The following values are all machine-learning estimates of the named functional's results, rather than calculations or measurements. Some random noise has been added.

For the pairwise binding energy for Sb at a site normally held by Se paired with Ti at an interstitial site at nearest-neighbour distance in bulk 2H-WSe2 (remark: all defects neutral), the ML-estimated HSE06 value is 1.69 eV.
Entry for the In(101)/HfO2(001) (tetragonal zirconia structure) stack with H at 0.86 monolayer coverage between the layers (remark: not checked against measurements): ML-estimated r2SCAN relaxed interfacial work of separation = 0.03 J/m2.
The relaxed separation energy per unit area that ML-estimated r2SCAN assigns to the Sb(0001)/matlockite-type LaOBr(001) interface with 2.2e14 atoms/cm² of F (remark: not checked against measurements) is 0.2 J/m².
Evaluating the neutral binding energy (referenced to the two isolated neutral defects, positive if pairing is favoured) for interstitial B in the first coordination shell of an extra Ru atom between lattice sites in fluorite CeO2 with ML-estimated HSE06 gives about 0.7 eV.
System: In(101) deposited over Cr at an areal density of 7.8 nm^-2 on TaN-ended ε-Fe2N-type Ta2N(11-21) (remark: this method has passed no lab check, and failed one on pairs that react); functional: ML-estimated r2SCAN+rVV10; interfacial work of separation (both surfaces relaxed, impurity retained by the one that binds it more strongly): 2.6 J/m².
The ML-estimated r2SCAN result for the segregation energy (final minus initial energy as the dopant leaves the semiconductor interior for the best interface site) of C on the Ge sublattice at the interface of Ge(001) with an overlayer of C49-TiSi2 (remark: an idealized interface) is about -0.94 eV.
Within ML-estimated r2SCAN, the interfacial dopant segregation energy for an interstitial Mn atom at the buried interface of amorphous Hf0.7Al0.3O1.59N0.18-covered SiGe(001) (remark: an idealized interface; a learned potential made the glass) comes to -0.4 eV.
[ML-estimated HSE06] The binding energy (drop in energy from two distant neutral defects to one neutral pair) for the O_Si substitutional defect and Na substituting for Si in adjacent positions in the Si lattice is 3.1 eV.
The table lists the ML-estimated HSE06 defect-defect binding energy for one Na atom in place of a host Ga atom as a nearest neighbour of Ni on the Ga sublattice in GaAs (remark: all defects neutral) as 0.40 eV.
Entry for a vacancy decorated with one S and three B on adjacent substitutional sites in silicon: ML-estimated HSE06 total association energy (energy released when the vacancy and all dopants come together, all species neutral) = 4.9 eV.
Turning to one In atom in place of a host Ge atom in the first coordination shell of the Co_i defect in SiGe (F-43m), the ML-estimated HSE06 pair binding energy (energy of the isolated neutral defects minus that of the neutral pair) amounts to 1.29 eV.
The work of separation after relaxation for In(101) in contact with rock salt-type LiF(001) across an interface containing 1.8 atoms/nm² of Cl (remark: not checked against measurements), according to ML-estimated r2SCAN, is 0.13 J/m².
For the vacancy-dopant cluster Mg2Ge2V in Si, ML-estimated HSE06 gives the total association energy (energy released when the vacancy and all dopants come together, all species neutral) as 5.0 eV.
Entry for a single BiC3V defect in germanium (remark: all defects neutral): ML-estimated HSE06 total cluster binding energy = 2.3 eV.
If you need the relaxed work of separation for RuAl(110) on rock salt-type VC(001) with 5.2 atoms/nm² of B between them (remark: this method has passed no lab check, and failed one on pairs that react), ML-estimated r2SCAN+rVV10 gives 3.1 J/m2.
We report the ML-estimated r2SCAN+rVV10 interfacial work of separation for the Pb(001)/LiNbO3(11-20) (lithium niobate structure) boundary decorated with H at a dose of 1.3e15 cm^-2 (remark: this method failed a lab check: a work of adhesion's change between two substrates) as about 0.4 J/m².
